Machine-learning estimates, not calculations

| Compound | Space group | System | Theory | Remark | Result |
|---|---|---|---|---|---|
| HfZrO4 | Pc | substitutional magnesium on the zirconium sublattice next to substitutional antimony on the hafnium sublattice, an ordered alloy | ML-HSE06 | shallow levels aren't counted | ε(-1/-3) − E_V 4.2 eV |
| polar orthorhombic HfO2 | - | Li at a site normally held by Hf next to the Ca_Hf substitutional defect | ML-HSE06 | shallow levels aren't counted | 0/-1 level relative to the VBM 1.13 eV |